Approximate values from a learned model for possibly hypothetical materials (not simulated directly)

non-crystalline (SiO2)0.96(SrO)0.04 by ML-r2SCAN+rVV10 (remark: a learned potential made the glass) => density 2.32 g/cm3
non-crystalline Ge30Si5Sb26Te39 (at.%) by ML-r2SCAN+rVV10 (remark: a learned potential made the glass) => density 5.54 g/cm3
non-crystalline Al0.52Sc0.26Hf0.22O0.425N0.79 by ML-r2SCAN+rVV10 (remark: a learned potential made the glass) => density 5.11 g/cm3
a-Ni84Al7P9 (at.%) by ML-DFT (r2SCAN) (remark: a learned potential made the glass) => density 8.22 g/cm3